Machine-learning estimates, not calculations

surrogate r2SCAN+rVV10 run on rhombohedral Al2O3(01-12)/tetragonal BaO2(110) finished: work of separation (WoS) = 1.12 J/m2